Approximate values from a learned model for real and hypothetical materials (not simulated directly):

Ca$_{3}$Ge$_{4}$ (space group P6$_{3}$/m), Al-on-Ge substitution | ML-DD-RSH-CAM (remark: further charges may be stable) | (0/−) level relative to the valence band maximum 0.32 eV
CaO(100)/tetragonal BaTiO$_{3}$(210) stack | ML-r²SCAN+rVV10 (remark: this method failed a lab check) | work of separation 1.15 J m-2
KLaBr$_{4}$ (space group Pbcn) | ML-r²SCAN and r²SCAN+rVV10 | electronic part of the relative permittivity (ε$_{el}$) 3.17
Au(111)/BaF$_{2}$(111) interface | ML-r²SCAN+rVV10 (remark: this method failed a lab check) | work of separation 0.44 J m-2